Machine-learning estimates for known or invented materials (not calculations):

ML-DFT-r2SCAN gives FrSO3Cl in No. 11 a hole effective mass of 11.0 m_e.

ML-DFT-r2SCAN gives (SiO2)0.817(Lu2O3)0.107(Al2O3)0.077 glass (remark: a learned potential made the glass) a total dielectric constant (electronic + ionic) of 5.85.

ML-r²SCAN+rVV10 predicts that Ge39Sb45S16 glass (remark: a learned potential made the glass) has a density of 5.33 g/cm3.

ML-r²SCAN+rVV10 with HSE06 band edges gives the Tl (10-10)/GaS monolayer contact (remark: this method failed a lab check) an n-SBH of 0.36 eV.

ML-RPBE predicts that the (0001) surface of Rb4Zr3V3Te3 in P63/m has a DFT (RPBE) adsorption energy for H* of -0.10 eV.

ML-DFT-HSE06 predicts that Mg2SeS in No. 166 has a ΔHf of -1.49 eV/atom.

ML-r²SCAN+rVV10 gives Ga31Se14S55 glass (remark: a learned potential made the glass) a modulus of elasticity of 28.4 GPa.

ML-DFT-r2SCAN predicts that CaAlF5 in No. 4 has a me* of 0.60 m_e.

ML-DFT-r2SCAN predicts that Si0.51Nb0.45Ge0.04O1.674N0.367 glass (remark: a learned potential made the glass) has a total dielectric constant (electronic + ionic) of 10.7.

ML-r²SCAN+rVV10 predicts that (B2O3)0.481(SnO2)0.519 glass (remark: a learned potential made the glass) has a modulus of elasticity of 64 GPa.

ML-DFT-r2SCAN gives LiPaPd6 in No. 225 a ΔHf of -0.65 eV/atom.

ML-r²SCAN+rVV10 with HSE06 band edges predicts that the Ir (111)/CaO (001) interface has an n-SBH of 3.26 eV.

ML-r²SCAN+rVV10 with HSE06 band edges gives the AuIn2 (111)/GaSe monolayer contact (remark: this method failed a lab check) an n-SBH of 0.77 eV.

ML-HSE06 with spin–orbit coupling predicts that the Mg0.375Cd0.625S/Ga0.9375Al0.0625As heterojunction, strained to Ge (110) (remark: this method failed a lab check) has a valence band offset of Cd0.625Mg0.375S with respect to Al0.0625Ga0.9375As of -1.76 eV.

ML-r²SCAN+rVV10 gives Os (10-10) [P63/mmc] on MgO (100) [Fm-3m] (remark: this method failed a lab check) an interfacial work of separation of 1.14 J/m2.

ML-DFT-r2SCAN gives the (10-10) surface of NdSc2Bi2Te in P63/mmc a surface energy per unit area of 0.67 J/m2.

ML-r²SCAN+rVV10 predicts that FrAu2As in No. 63 has a me* of 0.31 m_e.

ML-HSEsol gives Ba2H2O in No. 72 (remark: without LO-TO splitting) an ω_max(Γ) of 913 cm^-1.

ML-r²SCAN+rVV10 gives the AgMg (110)/corundum-type In2O3 (11−20) interface (remark: this method failed a lab check) an interfacial work of separation of 1.89 J/m2.

ML-DFT-HSE06 predicts that Ba3Pr3Mg4Al3Os4O26 in No. 4 (remark: 4f levels left out) has a predicted VBM–CBM gap of 2.11 eV.

ML-DFT-r2SCAN predicts that an amorphous SiO2/HfO2 stack with an oxide layer whose cations are 75% silver and 25% indium (remark: a learned potential made the glass; this method failed a lab check; the HfO2 is largely crystalline) has a Vth shift of -0.812 V.

ML-DFT-r2SCAN predicts that the Pd4InSi(110) surface in No. 62 has a vacuum work function of 4.54 eV.

ML-r²SCAN, quasi-harmonic to first order predicts that Zr2RuO6 in No. 139 has a r²SCAN orientation-averaged coefficient of linear thermal expansion at room temperature of 5.6 ppm/°C.

ML-r²SCAN+rVV10 with HSE06 band edges gives the NiAl (110)/WO3 (001) interface an n-SBH of 0.07 eV.